Q: What does ML-r2SCAN give for ordered Ge0.125Si0.875 (R3m, no. 160)?
A: The E_f is 0.00 eV/atom.

Task: estimate the ML-r2SCAN result for Ba3ZnSb2O9 (P-3m1, no. 164).
Answer: E_f -2.31 eV/atom

Task: estimate the ML-r²SCAN+rVV10 result for CsHg4SbAs2 (P4/mmm).
Answer: E_f -0.14 eV/atom

Q: What does ML-HSEsol give for Cs4Na8Nb3AsSe16 (Ama2)?
A: The E_f is -1.09 eV/atom.

Q: What does ML-r²SCAN+rVV10 give for Ba2S2Se5 (Imma)?
A: The E_f is -1.08 eV/atom.

Q: What does ML-r²SCAN+U+rVV10 give for MgMo3F20 (magnesium molybdenum fluoride) (P-3, no. 147)?
A: The E_f is -2.66 eV/atom.

Q: What does ML-r2SCAN give for the Pu-In-Ni-Pt compound Pu10In21Ni15Pt6 (Fm-3m, no. 225)?
A: The E_f is -0.50 eV/atom.

Task: estimate the ML-r2SCAN result for the Zr-Nb compound ZrNb (P4/nmm, no. 129).
Answer: E_f 0.08 eV/atom

Task: estimate the ML-r2SCAN result for Al4Mo5ReN12 (aluminum molybdenum rhenium nitride) (Amm2, no. 38).
Answer: E_f -0.89 eV/atom

Task: estimate the ML-r2SCAN result for UVSe3 (Pnma).
Answer: E_f -1.38 eV/atom

Task: estimate the ML-r²SCAN+rVV10 result for Al2SbTe5 (C2/m, no. 12).
Answer: E_f -0.32 eV/atom

Task: estimate the ML-r²SCAN+U result for Mg2CoIrTe6 (magnesium cobalt iridium telluride) (P21/c, no. 14).
Answer: E_f -0.45 eV/atom